All results below come from a machine-learned surrogate that estimates what the named method would give; none is a calculation or measurement. Some random noise has been added.

At the ML-predicted HSE06 level, the neutral-pair binding energy for one Sn atom in place of a host Ti atom as a nearest neighbour of interstitial H in anatase TiO2 is about 0.8 eV.
With ML-predicted HSE06, the defect-defect binding energy for an interstitial Cu atom paired with a single Ti interstitial at nearest-neighbour distance in zircon, ZrSiO4 (remark: all defects neutral) is about -0.18 eV.
For a complex of one Au atom in an interstitial position and an interstitial Mn atom at nearest-neighbour separation in rutile TiO2 (remark: all defects neutral), we find the ML-predicted HSE06 binding energy to be 1.76 eV.
Result for a single Sb atom replacing O as a nearest neighbour of a single Na interstitial in In2O3 (Ia-3), ML-predicted HSE06 level, binding energy (separated minus paired, all defects neutral): 0.4 eV.
When the V_Si defect immediately neighbouring an extra S atom between lattice sites in Si2N2O (Cmc21) is treated with ML-predicted HSE06, the pair binding energy (neutral charge states, negative if unbound) is about 7.9 eV.
With the ML-predicted HSE06 functional, the pair binding energy (neutral charge states, negative if unbound) for an extra Zr atom between lattice sites as a nearest neighbour of Ta at an interstitial site in bixbyite In2O3 works out to -0.6 eV.
According to ML-predicted HSE06, the pair binding energy (neutral charge states, negative if unbound) for GaN with an interstitial Ni atom sitting right next to one Cr atom in place of a host Ga atom equals about 1.38 eV.
Result for the first-neighbour pair formed by B at an interstitial site and a single Ba atom replacing La in rhombohedral LaAlO3 (remark: all defects neutral), ML-predicted HSE06 level, defect-defect binding energy: about 5.0 eV.
If you need the pair binding energy for the C-on-N substitution directly beside a single Fe atom replacing Si in orthorhombic Si2N2O (remark: all defects neutral), ML-predicted HSE06 gives about 2.39 eV.
Q: What is the ML-predicted HSE06 pair dissociation energy (energy needed to split the neutral pair into isolated neutral defects) for TiO2 (I41/amd) containing substitutional Al on the Ti site and Si on the Ti sublattice as nearest neighbours? A: 0.26 eV.
For the defect-defect binding energy of the Al vacancy and Sn occupying one La site on neighbouring sites in rhombohedral LaAlO3 (remark: all defects neutral), ML-predicted HSE06 yields 3.7 eV.
This section concerns one N atom in an interstitial position as a nearest neighbour of one Zn atom in place of a host Hf atom in HfSiO4 (remark: all defects neutral), whose defect-pair binding energy in ML-predicted HSE06 is 2.1 eV.
Checked the ML-predicted HSE06 pair binding energy (energy of the isolated neutral defects minus that of the neutral pair) for N at an interstitial site with Pd at an interstitial site as its nearest neighbour in Al2O3 (R-3c) and got 5.20 eV.
Result for the nearest-neighbour pair of substitutional Li on the Zn site and a single Mo atom replacing Zn in ZnO (remark: all defects neutral), ML-predicted HSE06 level, binding energy: 3.4 eV.
